- In2 Nb1 Pt9 [No. 123]: ML-r²SCAN unscreened plasma frequency 2.85 eV